Surrogate-model predictions

diamond cubic Si [Fd-3m], Ag on Si's site next to interstitial vanadium (V, which isn't a vacancy) by surrogate HSE06 => binding energy (positive if they attract) (Ag_Si(-1) + vanadium_i(0) → Ag_Si–vanadium_i(-1)) 1.91 eV
monoclinic HfO2 [P21/c], Cd_Hf substitution next to Ti replacing a Hf atom by ML-predicted HSE06 => pair binding energy at total charge -1 0.3 eV
α-Al2O3 [R-3c], As atom occupying an O site next to Mg in place of one Al atom by surrogate HSE06 => binding energy (positive if they attract) (As_O(-1) + Mg_Al(-1) → As_O–Mg_Al(-2)) -0.65 eV
HfZrO4 [Pc], first-neighbour pair formed by the N-on-O substitution and an extra Na atom between lattice sites, an ordered alloy by ML-HSE06 => pair binding energy (N_O(+3) + Na_i(+1) → N_O–Na_i(+4)) -0.32 eV
baddeleyite (ZrO2), C_i defect next to Y at a site normally held by Zr by ML-HSE06 => binding energy (attraction positive) for Y_Zr(-1) + C_i(-2) → Y_Zr–C_i(-3) -0.2 eV
4H-SiC, Si on the C sublattice adjacent to one Sn atom in place of a host C atom by estimated HSE06 => binding energy in the neutral charge state -0.16 eV
alpha-quartz SiO2 [P3221], Nb on Si's site next to Zr on Si's site by ML-HSE06 => association energy for Nb_Si(+1) + Zr_Si(0) → Nb_Si–Zr_Si(+1) 0.13 eV
bixbyite In2O3 [Ia-3], complex of Be replacing an In atom and a vacancy on the In site by ML-estimated HSE06 => binding energy in the neutral charge state 1.2 eV
2H-MoS2 [P63/mmc], missing S atom beside N at a S site by ML-estimated HSE06 => Fermi-level-dependent binding energy at mid-gap 0.17 eV
diamond, substitutional Zn on the C sublattice next to a C vacancy by estimated HSE06 => fixed-charge binding energy for Zn_C(+1) + v_C(0) → Zn_C–v_C(+1) 7.5 eV
beta-Ga2O3 [C2/m], one B atom in place of a host Ga atom and the Al_Ga substitutional defect on neighbouring sites by ML-HSE06 => binding energy associated with Al_Ga(0) + B_Ga(+1) → Al_Ga–B_Ga(+1) 0.04 eV
wurtzite GaN, substitutional Cu on the Ga sublattice next to a Ge atom occupying a Ga site by ML-estimated HSE06 => binding energy of the complex formed via Cu_Ga(0) + Ge_Ga(+1) → Cu_Ga–Ge_Ga(+1) 0.14 eV
zinc-blende GaAs, nearest-neighbour configuration of the As monovacancy and Ni substituting for Ga by surrogate HSE06 => binding energy associated with Ni_Ga(0) + v_As(+1) + h⁺ → Ni_Ga–v_As(+2) 1.04 eV
β-Si3N4 [P63/m], Be_Si-Sn_Si complex by ML-HSE06 => complex binding energy, Be_Si(-2) + Sn_Si(-2) → Be_Si–Sn_Si(-4) -1.39 eV
InGaZnO4 [P2/m], Be replacing a Zn atom next to Ti on the Ga site, an ordered alloy by ML-predicted HSE06 => complex binding energy, Be_Zn(0) + Ti_Ga(+1) → Be_Zn–Ti_Ga(+1) 0.11 eV
zinc-blende InP [F-43m], nearest-neighbour pair of the Te_P substitutional defect and one In atom in an interstitial position by ML-HSE06 => complex binding energy for total charge +1 -0.26 eV
wurtzite BeO, substitutional Na on the Be site in the first coordination shell of the Cr_i defect by surrogate HSE06 => energy released by the reaction Na_Be(-1) + Cr_i(+2) → Na_Be–Cr_i(+1) 2.01 eV
wurtzite ZnO [P63mc], Cl on O's site next to Si on O's site by ML-HSE06 => binding energy (positive if they attract) (Cl_O(+1) + Si_O(+4) → Cl_O–Si_O(+5)) -1.37 eV